- triclinic C$_7$H$_6$ClNO$_4$S in No. 2: ML-r2SCAN+rVV10 predicted electronic band gap 2.86 eV